Estimates, from a fitted model

For each compound: ML-estimated band gap [eV]; ML-estimated Debye temperature [K]
monoclinic Cu2GeS2.43Se0.57 (Cc, monoclinic): 1.50 302
ordered Cs1.5Na0.5MoSe4: 1.73 129
Na6LiScH2Se4: 2.53 294
Pd2SbS2I3: 1.40 146
HgIr0.4Cr1.6S4: 1.09 239
PtSeS (Pbca): 0.79 222
LaAl3ZnGa2S10: 3.41 320
GaSb0.99Bi0.01: 0.63 267